formula, space group, case, method, remark, result
CoFe₇Si₄O₁₆, Pc, 300 K, ML-r²SCAN+U, -, lattice thermal conductivity κ_l in the absence of isotopic disorder 4.9 W m⁻¹ K⁻¹
TaMnNi₅Te₂Se₈, Cm, -, ML-HSE06, -, estimated bandgap energy 0.00 eV
"InₓGa₁₋ₓSb (x = 0.125)/InAs heterojunction, (001) orientation, at the in-plane lattice constant of In₀.₈₁₂₅Ga₀.₁₈₇₅As", -, -, ML-HSE06 + SOC, this method failed a lab check, conduction band offset ΔE_c (positive if lower in the first layer) -0.91 eV
amorphous 57.8ZnO-20.5Al₂O₃-21.7TeO₂ (mol%), -, -, ML-r²SCAN+rVV10, a learned potential made the glass, formation energy E_f -2.13 eV/atom